According to ML-DFT-r2SCAN, amorphous Al67Ge17Si16 oxide (remark: a learned potential made the glass) has an εs of 7.8.
According to ML-DFT-r2SCAN, amorphous Hf81Zr7Ta7La5 oxide (remark: a learned potential made the glass) has an εs of 20.0.
According to ML-DFT-r2SCAN, 49.6Al₂O₃-25.2ZrO₂-17.3HfO₂-7.9Y₂O₃ glass (mol%) (remark: a learned potential made the glass) has an εs of 13.2.
At the ML-DFT-r2SCAN level, amorphous Sn62Ga25Si13 oxide (remark: a learned potential made the glass) shows an εs of 12.5.
According to ML-DFT-r2SCAN, amorphous Nb66Zr20Sc14 oxide (remark: a learned potential made the glass) has an εs of 22.9.
According to ML-DFT-r2SCAN, Si₁₉Ge₂₂Sb₁₀Se₄₉ glass (remark: a learned potential made the glass) has an εs of 12.8.
According to ML-DFT-r2SCAN, 60Ta₂O₅-40Sc₂O₃ glass (mol%) (remark: a learned potential made the glass) has an εs of 19.6.
According to ML-DFT-r2SCAN, 61Sc₂O₃-29Y₂O₃-10Ta₂O₅ glass (mol%) (remark: a learned potential made the glass) has an εs of 20.5.
According to ML-DFT-r2SCAN, 53.8Al₂O₃-46.2TiO₂ glass (mol%) (remark: a learned potential made the glass) has an εs of 13.4.
At the ML-DFT-r2SCAN level, Ge₂₆Se₄₁Te₁₉Sb₁₄ glass (remark: a learned potential made the glass) shows an εs of 18.0.
According to ML-DFT-r2SCAN, Ge₂₉Sb₁₂Ag₂₄S₃₅ glass (remark: a learned potential made the glass) has an εs of 23.5.
At the ML-DFT-r2SCAN level, 70HfO₂-13ZrO₂-9SiO₂-8TiO₂ glass (mol%) (remark: a learned potential made the glass) shows an εs of 18.4.
At the ML-DFT-r2SCAN level, amorphous Sn34Zn30Al22Ga14 oxide (remark: a learned potential made the glass) shows an εs of 12.7.
According to ML-DFT-r2SCAN, amorphous Si82B18 oxynitride with 65% N (remark: a learned potential made the glass) has an εs of 6.51.
According to ML-DFT-r2SCAN, amorphous Hf48W38N10Al4 oxide (remark: a learned potential made the glass) has an εs of 12.6.
At the ML-DFT-r2SCAN level, amorphous Fe94Ni6 oxide (remark: a learned potential made the glass) shows an εs of 15.1.
At the ML-DFT-r2SCAN level, amorphous Ge32As7In61 (remark: a learned potential made the glass) shows an εs of 27.8.
According to ML-DFT-r2SCAN, Si₀.₉₂Al₀.₀₈O₀.₂₀₆N₁.₁₆₉ glass (remark: a learned potential made the glass) has an εs of 8.2.
At the ML-DFT-r2SCAN level, Al₈Se₈₀Hf₁₂ glass (remark: a learned potential made the glass) shows an εs of 11.3.
At the ML-DFT-r2SCAN level, Si₀.₆₁Al₀.₃₉O₀.₇₂₂N₀.₇₂₂ glass (remark: a learned potential made the glass) shows an εs of 7.9.
At the ML-DFT-r2SCAN level, amorphous B19Ga11As7Se63 (remark: a learned potential made the glass) shows an εs of 9.1.
According to ML-DFT-r2SCAN, S₃₁Se₆₉ glass (remark: a learned potential made the glass) has an εs of 6.65.
According to ML-DFT-r2SCAN, amorphous C58Ge27Si15 oxide (remark: a learned potential made the glass) has an εs of 4.66.
At the ML-DFT-r2SCAN level, 34.3HfO₂-29.7TeO₂-14.3Al₂O₃-21.7ZrO₂ glass (mol%) (remark: a learned potential made the glass) shows an εs of 16.1.
According to ML-DFT-r2SCAN, amorphous Al54Si24Hf22 oxide (remark: a learned potential made the glass) has an εs of 9.1.
According to ML-DFT-r2SCAN, Si₀.₇₁Sr₀.₂₃Hf₀.₀₆O₀.₅₂₉N₀.₈₂₇ glass (remark: a learned potential made the glass) has an εs of 10.1.
At the ML-DFT-r2SCAN level, 41B₂O₃-27.6Sc₂O₃-21.9Al₂O₃-9.5SiO₂ glass (mol%) (remark: a learned potential made the glass) shows an εs of 8.5.
According to ML-DFT-r2SCAN, Sb₃₄Te₆Se₅₅S₅ glass (remark: a learned potential made the glass) has an εs of 28.7.
According to ML-DFT-r2SCAN, 73.4ZrO₂-14.6Ga₂O₃-12In₂O₃ glass (mol%) (remark: a learned potential made the glass) has an εs of 19.2.
At the ML-DFT-r2SCAN level, amorphous Si71Fe22Ge7 oxide (remark: a learned potential made the glass) shows an εs of 4.86.
At the ML-DFT-r2SCAN level, Sr₀.₆₃Y₀.₃₇O₀.₉₀₆N₀.₁₈₆ glass (remark: a learned potential made the glass) shows an εs of 16.4.
At the ML-DFT-r2SCAN level, Ge₃₈Sb₂₂Se₄₀ glass (remark: a learned potential made the glass) shows an εs of 24.5.